triclinic CsMn(CO3)2 (1-21) surface [P-1]
functional: ML-DFT (r2SCAN)
ionization potential: 5.6 eV

tetragonal AlPSe4 (100) surface [I-4]
functional: ML-DFT (r2SCAN)
ionization potential: 6.0 eV

monoclinic Rb2MnHf2O7 (10-1) surface [C2/c]
functional: ML-r²SCAN+rVV10
ionization potential: 4.0 eV

orthorhombic K3LiGe2Si2 (001) surface [Pnma]
functional: ML-DFT (r2SCAN)
ionization potential: 2.5 eV